Nd3O4I (R-3m) by ML-r2SCAN → average volume per atom 19.6 Å³ per atom
Be2Al5Si2As9 (C2) by ML-r2SCAN → average volume per atom 21.1 Å³ per atom
KZn7MgMn12TaO24 (R3m) by ML-r²SCANh → average volume per atom 11.7 Å³ per atom
TiCo3B2 (R-3m) by ML-r2SCAN → average volume per atom 9.31 Å³ per atom